Crystal, Symmetry, System, Theory, Remark, Result
BaY2Mg2C3(010) slab, Pm, -, ML-DFT (r2SCAN), -, work function φ 2.66 eV
"MoY electrode on amorphous HfO2, interfacial oxygen 2 nm⁻²", -, -, ML-DFT (r2SCAN), a learned potential made the glass; this method failed a lab check, "effective gate work function φm,eff 3.33 eV"
Pd, -, dilute Co solute, ML-DFT (r2SCAN), -, solution enthalpy referenced to the pure solute element -0.13 eV
La, Fm-3m, "lanthanum vacancy hopping, path: the easiest", ML-r2SCAN on a learned potential's paths, -, migration barrier Em 0.35 eV
Y2CdSe4, Fd-3m, -, ML-r2SCAN+rVV10, -, effective mass of electrons 0.202 m0
interface between Zr3Cu4Si2 and ZnS(110), -, -, ML-r2SCAN with HSE06 band edges, this method failed a lab check, n-type barrier height 1.19 eV
Nb2MoZn6(110) slab, Cmmm, -, ML-RPBE, -, adsorption energy of OH calculated with the RPBE functional -0.78 eV
Li4Ce3YSe8, R-3m, -, ML-r2SCAN+rVV10, -, effective hole mass 29.4 m0
Ni(001) on Sc2Si2O7(110) (thortveitite structure), -, -, ML-r2SCAN+rVV10, this method failed a lab check, ideal work of separation 1.25 J m⁻²
La2Bi7O14, P1, -, ML-DFT (r2SCAN), -, effective mass of electrons 7.4 m0
Sc5CS4(103) slab, I4/mmm, -, ML-RPBE, -, adsorption energy of OH calculated with the RPBE functional -1.26 eV
PbGe2Te3, P3m1, -, ML-hybrid DFT (HSE06), -, predicted Eg 1.00 eV
"PbSnO3/Y0.5La0.5ScO3 heterostructure, coherently strained to (001)-oriented LaAl0.5Ga0.5O3", -, -, an ML model of a dielectric-dependent hybrid with spin–orbit coupling, this method failed a lab check, conduction band offset of the second layer with respect to the first layer 2.64 eV
ScVF6, Fm-3m, -, ML-hybrid DFT (HSE06), -, optical permittivity ε_opt 2.15
"In0.125Ga0.875As0.6875P0.3125/Ga0.625Al0.375As heterostructure, coherently strained to (001)-oriented InP", -, -, ML-HSE06 with spin–orbit coupling, this method failed a lab check, conduction band offset of the second layer with respect to the first layer 0.28 eV
bilayer PbTe2S4, -, -, ML-r2SCAN+rVV10, this method failed a lab check, W_sep 0.340 J m⁻²
cubic ZnTe(100) grown on cubic ScS(100), -, -, ML-r2SCAN+rVV10, this method failed a lab check, ideal work of separation 0.73 J m⁻²
Zr2V2ZnRu, Fmmm, -, ML-DFT (r2SCAN), -, shear modulus 53 GPa
Ge36B26Se38 glass (at.%), -, -, ML-r2SCAN+rVV10, a learned potential made the glass, Young's modulus of elasticity 49.3 GPa
AlZn8CoP2O4F8, Pc, -, ML-DFT (r2SCAN), -, heat of formation -2.10 eV/atom
Ba2SrO3, P-1, at 300 K, ML-DFT (r2SCAN), -, isotopically pure lattice thermal conductivity 2.06 W/m·K
Si0.56Y0.44O1.12N0.44 glass, -, -, ML-DFT (r2SCAN), a learned potential made the glass, formation energy per atom -2.76 eV/atom
"Ga0.6875In0.3125Sb/Al0.0625In0.9375As heterostructure, coherently strained to (001)-oriented InAs0.8125Sb0.1875", -, -, ML-HSE06 with spin–orbit coupling, this method failed a lab check, valence band offset of the first layer with respect to the second layer 0.60 eV
non-crystalline Al2O3-SiO2-B2O3 (molar ratio 52.8:42.5:4.7), -, -, ML-DFT (r2SCAN), a learned potential made the glass, dielectric constant κ (static) 6.79
CdZn4S5, I-4, -, ML-r2SCAN+rVV10, -, heat of formation -0.93 eV/atom
C14H10N4, P-1, -, ML-DFT (r2SCAN), -, static dielectric constant ε0 3.93
Na3Li3Ca2Eu4Bi2Sb4, C2/c, -, ML-r2SCAN+rVV10, -, shear modulus 25.6 GPa
Gd2MoO6, Pm, (011) surface, ML-DFT (r2SCAN), -, specific surface energy 0.83 J m⁻²
Ba2Pd5Ge4, Cmce, -, ML-DFT (r2SCAN), -, heat of formation -0.68 eV/atom
GaInF6, R-3, -, ML-hybrid DFT (HSE06), -, optical permittivity ε_opt 2.18
LaLu2N3, P63/mmc, "lanthanum vacancy hopping, ion charge: 2, path: the easiest", ML-HSE06 on a learned potential's paths, -, migration barrier Em 1.94 eV
Sr3As4O13(10-1) slab, P-1, from the bulk band edges, ML-DFT (r2SCAN), -, VBM depth below vacuum 7.27 eV